Values estimated by a neural network for possibly hypothetical materials (not first-principles results):

formula  symmetry  system  functional  result
V3IrB4  Pmmm  -  ML-r2SCAN  shear modulus 188 GPa
SrGe  Cmcm  neutral Sr vacancy, in the strontium-rich limit  ML-r2SCAN  formation energy 2.14 eV